# A fitted model's guesses for materials that may not exist

At the ML model of a dielectric-dependent hybrid + SOC level, the junction between LaAl0.25Lu0.75O3 and NaSbO3, pseudomorphic on Ca0.5Pb0.5Zr0.5Ge0.5O3(001) (remark: this method failed a lab check) shows an electron barrier from the first layer into the second of -4.04 eV.
At the ML-DFT (r2SCAN) level, the AlO5SbSr2(201) surface in Pna2_1 (from the bulk band edges) shows an ionization potential of 5.20 eV.
At the ML-DFT (r2SCAN) level, Pd3Y in R-3m shows a shear modulus of 48.3 GPa.
At the ML-DFT (r2SCAN) level, Ba8O7Te in Fm-3m shows a formation energy of -2.65 eV/atom.
According to ML-DFT (r2SCAN), AlBiS3 in Pcca (T/K = 300) has an isotopically pure lattice thermal conductivity of 2.21 W/(m K).
According to ML-r2SCAN+rVV10, amorphous Te65As28La7 oxide (remark: a learned potential made the glass) has a density of 5.32 g/cm³.
According to ML-DFT (r2SCAN), a Zr5Ge3 contact to InGaP2 (001) has an interface energy of -0.32 J/m².
According to ML-hybrid DFT (HSE06), In2O5Ti in Pnma has an electronic permittivity of 4.56.
According to ML-r2SCAN+rVV10, orthorhombic YGe (010) with a tetragonal Sr4As2O (001) overlayer (remark: this method failed a lab check) has a work of separation of 1.06 J/m².
At the ML-hybrid DFT (HSE06) level, Ag2Ba3S6 in I4/mmm shows a predicted band gap of 0.00 eV.
According to ML-DFT (r2SCAN), InNi2Y6 in Immm has a predicted band gap of 0.00 eV.
At the ML-DFT (r2SCAN) level, the La3OTi(100) surface in Pm-3m shows a surface energy of 0.88 J/m2.
According to ML-HSE06 + SOC, In0.3125Al0.6875As/InP on GaAs(001) (remark: this method failed a lab check) has an electron barrier from the first layer into the second of -0.42 eV.
At the ML-DFT (r2SCAN) level, the largely disordered NiTa–a-HfSiO4 interface, with 4.5 O/nm² at the interface (remark: a learned potential made the glass; this method failed a lab check) shows an effective work function of 4.53 eV.
According to ML-DFT (r2SCAN), Cr2Ir9O20 in Pmn2_1 has a formation energy of -1.10 eV/atom.
According to ML-HSE06 + SOC, the junction between Zn0.5625Cd0.4375Se and In0.875Al0.125As0.75P0.25, pseudomorphic on InP(001) (remark: this method failed a lab check) has an electron barrier from the first layer into the second of -0.17 eV.
At the ML-r2SCAN+rVV10 level, a neutral Si vacancy in CaSi7S8 in Pnma (Si-rich) shows a formation energy of 0.74 eV.
At the ML-r2SCAN+rVV10 with HSE06 band edges level, cubic RhSi (100) on tetragonal CuAlTe2 (001) (remark: this method failed a lab check) shows an electron barrier of 1.56 eV.
According to ML-HSE06 + SOC, AlAs0.875P0.125/Al0.9375Ga0.0625As on GaAs(001) (remark: this method failed a lab check) has an electron barrier from the first layer into the second of 0.09 eV.
According to ML-r2SCAN+rVV10, AgCdCuS4Si in Pc has a hole mass of 1.74 m_e.
At the ML-DFT (r2SCAN) level, Au2Ca6Ge6Pt in P4/mmm shows a plasma frequency of 3.54 eV.
According to ML-hybrid DFT (HSE06), a carbon-on-nitrogen substitution in BaN2Si in Cmce (remark: further charges may be stable) has a transition level above valence band (0/-1) of 1.42 eV.
According to ML-hybrid DFT (HSE06), PdPbO4 in I-4m2 has a predicted band gap of 1.24 eV.
According to ML-r2SCAN with HSE06's shift, amorphous As53W47 oxide (remark: a learned potential made the glass; this method failed a lab check) has a predicted Tauc gap of 4.02 eV.
At the ML-r2SCAN0 level, As2K3O6Sc in P-3m1 shows a static dielectric constant of 8.7.
At the ML-HSE06 + SOC level, Mg0.375Zn0.625O/In0.0625Al0.8125Ga0.125N on In0.0625Al0.9375N(0001) (remark: this method failed a lab check) shows a hole barrier from the first layer into the second of 0.30 eV.
According to ML-r2SCAN+rVV10 with HSE06 band edges, 1L-SnSe2 contacted by ZrSiTe (remark: this method failed a lab check) has an electron barrier of 0.24 eV.
According to ML-hybrid DFT (HSE06), Ba3Cr5GaIr2O18 in Pm has a predicted band gap of 0.97 eV.
According to ML-r2SCAN+rVV10, KSe2Y in R-3m (remark: without LO-TO splitting) has a highest zone-center phonon of 205 cm-1.
At the ML model of the study of a defect (r2SCAN+rVV10, against HSE06's band edges, with one trapped carrier's self-interaction removed) level, a potassium-on-magnesium substitution in AgGaMg2Te4 in I-42m (remark: further charges may be stable) shows a defect's formation energy in mid-gap, under the growth that favours it of 1.26 eV.
At the ML-DFT (r2SCAN) level, Hf2Pt9Sn in P4/mmm shows a plasma frequency of 1.83 eV.
At the ML-r2SCAN+rVV10 level, a neutral tellurium-site vacancy in Al3CsRb3Te8Y in P-1 (Te-rich chemical potentials) shows a formation energy of 2.75 eV.